Approximate values: calculated results with some random noise added.

Next is phosphorus occupying the arsenic site at the boundary between the Al0.25Ga0.75As layer and the underlying GaAs(001) (1.56×10¹⁴ per cm²), where approximate HSE06 puts the interface segregation energy with respect to a bulk-like site in GaAs at 0.0 eV.
The entry for the O interstitial at the interface between Si0.75Ge0.25 and the Si(001) substrate (1.69×10¹⁴ per cm²) (remark: the alloy is an ordered stand-in; a nearly equal site gives another shift) records the approximate HSE06 interface segregation energy with respect to a bulk-like site in Si0.75Ge0.25 as about 0.0 eV.
The approximate r2SCAN number for the interface segregation energy with respect to a bulk-like site in Si0.5Ge0.5 of a substitutional As impurity (Ge or Si site) at the Si0.5Ge0.5-on-Si(001) interface (1.69×10¹⁴ per cm²) (remark: the alloy is an ordered stand-in) is -0.1 eV.
The value we adopt for the approximate r2SCAN interface segregation energy with respect to a bulk-like site in GaAs of the O interstitial at the interface between GaAs and the Ge(001) substrate (0.78×10¹⁴ per cm²) (remark: a nearly equal site gives another shift) is -0.6 eV.
For the interface segregation energy with respect to a bulk-like site in Al0.25Ga0.75N of P in place of N at the interface of Al0.25Ga0.75N on GaN(0001) (2.85×10¹⁴ per cm²), approximate HSE06 yields -0.3 eV.
We consider oxygen occupying the nitrogen site at the boundary between the Al0.25Ga0.75N layer and the underlying GaN(0001) (0.95×10¹⁴ per cm²), for which the approximate r2SCAN interface segregation energy with respect to a bulk-like site in Al0.25Ga0.75N is 0.0 eV.
For Bi substituting for Ge or Si at the interface between Si0.5Ge0.5 and the Ge(001) substrate (1.55×10¹⁴ per cm²) (remark: the alloy is an ordered stand-in), we find the approximate HSE06 interface segregation energy with respect to a bulk-like site in Si0.5Ge0.5 to be 0.08 eV.
We consider boron sitting on aluminum or gallium sites where the Al0.25Ga0.75As layer meets the underlying GaAs(001) (0.78×10¹⁴ per cm²), for which the approximate r2SCAN interface segregation energy with respect to a bulk-like site in Al0.25Ga0.75As is about 0.03 eV.
Question: For the F interstitial at the interface between Si0.5Ge0.5 and the Si(001) substrate (1.69×10¹⁴ per cm²) (remark: the alloy is an ordered stand-in), what is the interface segregation energy with respect to a bulk-like site in Si0.5Ge0.5 in approximate HSE06? Answer: about -0.02 eV.
For reference, the approximate r2SCAN interface segregation energy with respect to a bulk-like site in In0.25Ga0.75N for oxygen occupying the nitrogen site at the boundary between the In0.25Ga0.75N layer and the underlying GaN(0001) (2.85×10¹⁴ per cm²) is about 0.00 eV.
Approximate HSE06 | bismuth occupying the arsenic site at the boundary between the In0.5Al0.5As layer and the underlying In0.5Ga0.5As(001) (1.44×10¹⁴ per cm²) | interface segregation energy with respect to a bulk-like site in In0.5Ga0.5As | about 0.01 eV
For interstitial chlorine at the interface of germanium grown on (110)-oriented silicon (0.8×10¹⁴ per cm²) (remark: another sort of site lies lower), the interfacial segregation energy (Ge bulk reference) at the approximate r2SCAN level of theory is 0.04 eV.
The table lists the approximate HSE06 interfacial segregation energy (Si bulk reference) for the F interstitial at the interface between Si0.5Ge0.5 and the Si(001) substrate (1.69×10¹⁴ per cm²) (remark: the alloy is an ordered stand-in) as about -0.03 eV.
The approximate r2SCAN number for the interface segregation energy with respect to a bulk-like site in In0.25Ga0.75N of an interstitial copper atom at the interface of In0.25Ga0.75N grown on (0001)-oriented GaN (2.85×10¹⁴ per cm²) is about 0.0 eV.
This section concerns nitrogen occupying the arsenic site at the boundary between the In0.25Ga0.75As layer and the underlying GaAs(001) (0.78×10¹⁴ per cm²), whose interface segregation energy with respect to a bulk-like site in In0.25Ga0.75As in approximate r2SCAN is about 0.06 eV.
With approximate r2SCAN, the interfacial segregation energy (Ge bulk reference) for Na as an interstitial at the interface of Ge on Si(110) (0.8×10¹⁴ per cm²) is about -0.02 eV.
Note that the approximate HSE06 interface segregation energy with respect to a bulk-like site in GaN for sulfur occupying the nitrogen site at the boundary between the In0.25Ga0.75N layer and the underlying GaN(0001) (2.85×10¹⁴ per cm²) is about -0.5 eV.
For an interstitial fluorine atom at the interface of In0.5Al0.5As grown on (001)-oriented InP (0.72×10¹⁴ per cm²), the approximate r2SCAN interface segregation energy with respect to a bulk-like site in In0.5Al0.5As is -0.02 eV.
